# Surrogate-model predictions (not simulated directly)

Calculations on HfAl3 on Si(111) with ML-r²SCAN with HSE06 band edges (remark: this method failed a lab check) yield an electron barrier of 0.43 eV.
Calculations on the Pt5Ga3/AlN(0001) metal-semiconductor junction with ML-r²SCAN with HSE06 band edges (remark: this method failed a lab check) yield an electron barrier of 3.10 eV.
Calculations on the EuSi2/Si(110) metal-semiconductor junction, with Sr segregated at the interface with ML-r²SCAN with HSE06 band edges (remark: this method failed a lab check) yield an electron barrier of 0.57 eV.
With ML-r²SCAN with HSE06 band edges, we obtain for the NbRh/ZnTe(001) metal-semiconductor junction (remark: this method failed a lab check) an electron barrier of 1.36 eV.
Calculations on the ZrW2/Ga2AsP(110) metal-semiconductor junction with ML-r²SCAN with HSE06 band edges (remark: this method failed a lab check) yield an electron barrier of 0.88 eV.
Calculations on the Co/Ge(110) metal-semiconductor junction with ML-r²SCAN with HSE06 band edges (remark: this method failed a lab check) yield an electron barrier of 0.55 eV.
With ML-r²SCAN with HSE06 band edges, we obtain for the ZrPd3/β-Ga2O3(001) metal-semiconductor junction (remark: this method failed a lab check) an electron barrier of 0.27 eV.
With ML-r²SCAN with HSE06 band edges, we obtain for the Mo2B/AlGaN2(10-10) metal-semiconductor junction (remark: this method failed a lab check) an electron barrier of 1.68 eV.
Calculations on the LaPt5/N-terminated diamond(001) metal-semiconductor junction with ML-r²SCAN with HSE06 band edges (remark: this method failed a lab check) yield an electron barrier of 3.43 eV.
Calculations on the YRh/GaN(10-10) metal-semiconductor junction with ML-r²SCAN with HSE06 band edges (remark: this method failed a lab check) yield an electron barrier of 0.81 eV.
With ML-r²SCAN with HSE06 band edges, we obtain for the ZrGa2/β-Ga2O3(001) metal-semiconductor junction (remark: this method failed a lab check) an electron barrier of 0.01 eV.
With ML-r²SCAN with HSE06 band edges, we obtain for the ErAs/GaN(10-10) metal-semiconductor junction (remark: this method failed a lab check; 4f levels left out) an electron barrier of 1.00 eV.
Calculations on the CaBi2/ZnSe(001) metal-semiconductor junction with ML-r²SCAN with HSE06 band edges (remark: this method failed a lab check) yield an electron barrier of 0.56 eV.
Calculations on the Nb6C5/β-Ga2O3(100) metal-semiconductor junction with ML-r²SCAN with HSE06 band edges (remark: this method failed a lab check) yield an electron barrier of 0.21 eV.
Calculations on the MoB/InGaP2(110) metal-semiconductor junction with ML-r²SCAN with HSE06 band edges (remark: this method failed a lab check) yield an electron barrier of 0.70 eV.
Calculations on the TiSi/H-terminated diamond(110) metal-semiconductor junction with ML-r²SCAN with HSE06 band edges (remark: this method failed a lab check) yield an electron barrier of 4.88 eV.
With ML-r²SCAN with HSE06 band edges, we obtain for PtSn4 on ZnO(0001) (remark: this method failed a lab check) an electron barrier of -0.13 eV.
Calculations on the TiZn3/Ga2AsP(001) metal-semiconductor junction with ML-r²SCAN with HSE06 band edges (remark: this method failed a lab check) yield an electron barrier of 0.94 eV.
With ML-r²SCAN with HSE06 band edges, we obtain for VPd3 on AlGaAs2(001) (remark: this method failed a lab check) an electron barrier of 0.98 eV.
Calculations on the WIr/c-BN(110) metal-semiconductor junction with ML-r²SCAN with HSE06 band edges (remark: this method failed a lab check) yield an electron barrier of 3.20 eV.
With ML-r²SCAN with HSE06 band edges, we obtain for PtTe on GaP(001) (remark: this method failed a lab check) an electron barrier of 1.40 eV.
With ML-r²SCAN with HSE06 band edges, we obtain for LaPt5 on diamond(111) (remark: this method failed a lab check) an electron barrier of 4.15 eV.
With ML-r²SCAN with HSE06 band edges, we obtain for the NbGa3/Ga2AsP(001) metal-semiconductor junction (remark: this method failed a lab check) an electron barrier of 0.99 eV.
Calculations on the NbN/ZnO(10-10) metal-semiconductor junction with ML-r²SCAN with HSE06 band edges (remark: this method failed a lab check) yield an electron barrier of -0.01 eV.